I4/mcm Zr2Ni(101) on P-4m2 AlInAs2(100) [zincblende (110)]; ML-r2SCAN+rVV10 (remark: this method failed a lab check); work per unit area to separate the interface into two free surfaces: 2.50 J/m2
F-43m InAs(110) on P-4m2 AlGaAs2(100) [zincblende (110)]; ML-r2SCAN+rVV10 (remark: this method failed a lab check); work per unit area to separate the interface into two free surfaces: 1.42 J/m2
Ia-3 Mg3P2(110) on R-3m La2GeI2(0001); ML-r2SCAN+rVV10 (remark: this method failed a lab check); work per unit area to separate the interface into two free surfaces: 0.22 J/m2
rhombohedral NaBiO<sub>3</sub>(0001) deposited on orthorhombic BiInO<sub>3</sub>(110); ML-r2SCAN+rVV10 (remark: this method failed a lab check); work per unit area to separate the interface into two free surfaces: 0.64 J/m2
tetragonal YB<sub>4</sub>(100) deposited on cubic HoTl(111); ML-r2SCAN+rVV10 (remark: this method failed a lab check); work per unit area to separate the interface into two free surfaces: 2.89 J/m2
hexagonal Dy(0001) deposited on fcc Ga(110), lattice match 3; ML-r2SCAN+rVV10 (remark: this method failed a lab check); work per unit area to separate the interface into two free surfaces: 2.74 J/m2
cubic KBr(100) deposited on trirutile ZnSb<sub>2</sub>O<sub>6</sub>(100); ML-r2SCAN+rVV10 (remark: this method failed a lab check); work per unit area to separate the interface into two free surfaces: 0.43 J/m2
layered antiperovskite Na<sub>4</sub>OI<sub>2</sub>(001) deposited on rhombohedral RbYS<sub>2</sub>(10-14); ML-r2SCAN+rVV10 (remark: this method failed a lab check); work per unit area to separate the interface into two free surfaces: 0.31 J/m2
tetragonal PdHg(110) deposited on orthorhombic GeS(100); ML-r2SCAN+rVV10 (remark: this method failed a lab check); work per unit area to separate the interface into two free surfaces: 0.82 J/m2
F-43m InP(100) on F-43m AgI(100), fit 2; ML-r2SCAN+rVV10 (remark: this method failed a lab check); work per unit area to separate the interface into two free surfaces: 1.27 J/m2
fcc Al(110) deposited on tetragonal Cu<sub>2</sub>ZnSiTe<sub>4</sub>(110); ML-r2SCAN+rVV10 (remark: this method failed a lab check); work per unit area to separate the interface into two free surfaces: 0.97 J/m2
rhombohedral Ba<sub>3</sub>W<sub>2</sub>O<sub>9</sub>(11-23) deposited on hexagonal TaB<sub>2</sub>(10-11); ML-r2SCAN+rVV10 (remark: this method failed a lab check); work per unit area to separate the interface into two free surfaces: 1.02 J/m2
MoSi2-type OsAl<sub>2</sub>(110) deposited on cubic BaSnO<sub>3</sub>(100); ML-r2SCAN+rVV10 (remark: this method failed a lab check); work per unit area to separate the interface into two free surfaces: 2.45 J/m2
I-4 Ni3P(110) on Pm-3m CsPbF3(100); ML-r2SCAN+rVV10 (remark: this method failed a lab check); work per unit area to separate the interface into two free surfaces: 0.66 J/m2
hexagonal MnTe(10-12) deposited on orthorhombic Y<sub>3</sub>TaO<sub>7</sub>(100); ML-r2SCAN+rVV10 (remark: this method failed a lab check); work per unit area to separate the interface into two free surfaces: 1.04 J/m2
cubic BAs(110) deposited on MoSi2-type TaNi<sub>2</sub>(001); ML-r2SCAN+rVV10 (remark: this method failed a lab check); work per unit area to separate the interface into two free surfaces: 3.03 J/m2
cubic Si(110) deposited on tetragonal CaMoO<sub>4</sub>(001); ML-r2SCAN+rVV10 (remark: this method failed a lab check); work per unit area to separate the interface into two free surfaces: 1.18 J/m2
Pbca ZnSb(100) on Pnma YCuS2(100); ML-r2SCAN+rVV10 (remark: this method failed a lab check); work per unit area to separate the interface into two free surfaces: 0.49 J/m2
P-3m1 CaZn2P2(0001) on P63/mmc Hf2S(0001); ML-r2SCAN+rVV10 (remark: this method failed a lab check); work per unit area to separate the interface into two free surfaces: 2.85 J/m2
monoclinic TiS<sub>3</sub>(001) deposited on TiO<sub>2</sub>(101) [I4<sub>1</sub>/amd]; ML-r2SCAN+rVV10 (remark: this method failed a lab check); work per unit area to separate the interface into two free surfaces: 0.31 J/m2
hexagonal Sr(10-10) deposited on cubic PbTiO<sub>3</sub>(100); ML-r2SCAN+rVV10 (remark: this method failed a lab check); work per unit area to separate the interface into two free surfaces: 2.29 J/m2
P6/mmm SrAg5(10-10) on R-3c Al2O3(0001); ML-r2SCAN+rVV10 (remark: this method failed a lab check); work per unit area to separate the interface into two free surfaces: 1.73 J/m2
tetragonal Sn(100) deposited on orthorhombic RuGa<sub>2</sub>(111); ML-r2SCAN+rVV10 (remark: this method failed a lab check); work per unit area to separate the interface into two free surfaces: 1.78 J/m2
C2/c Ta2O5(100) on P21/m PbTi3O7(100); ML-r2SCAN+rVV10 (remark: this method failed a lab check); work per unit area to separate the interface into two free surfaces: 0.89 J/m2
tetragonal YSi<sub>2</sub>(001) deposited on cubic Ar(100); ML-r2SCAN+rVV10 (remark: this method failed a lab check); work per unit area to separate the interface into two free surfaces: 0.12 J/m2
Cmcm YGe3(010) on P6/mmm YCu5(10-10); ML-r2SCAN+rVV10 (remark: this method failed a lab check); work per unit area to separate the interface into two free surfaces: 3.20 J/m2
tetragonal LuPO<sub>4</sub>(110) deposited on tetragonal Ba<sub>2</sub>ZrO<sub>4</sub>(001); ML-r2SCAN+rVV10 (remark: this method failed a lab check); work per unit area to separate the interface into two free surfaces: 0.75 J/m2
TiSi<sub>2</sub>(010) [Cmcm] deposited on tetragonal FeF<sub>2</sub>(101); ML-r2SCAN+rVV10 (remark: this method failed a lab check); work per unit area to separate the interface into two free surfaces: 1.81 J/m2
cubic AlAs(110) deposited on chalcopyrite CuAlTe<sub>2</sub>(110); ML-r2SCAN+rVV10 (remark: this method failed a lab check); work per unit area to separate the interface into two free surfaces: 1.35 J/m2
Pm-3m MgAg(110) on Ia-3 La2O3(110); ML-r2SCAN+rVV10 (remark: this method failed a lab check); work per unit area to separate the interface into two free surfaces: 1.05 J/m2
cubic NaF(100) deposited on orthorhombic BaTiO<sub>3</sub>(100); ML-r2SCAN+rVV10 (remark: this method failed a lab check); work per unit area to separate the interface into two free surfaces: 0.98 J/m2
cubic BeSe(110) deposited on tetragonal ZrO<sub>2</sub>(100); ML-r2SCAN+rVV10 (remark: this method failed a lab check); work per unit area to separate the interface into two free surfaces: 1.45 J/m2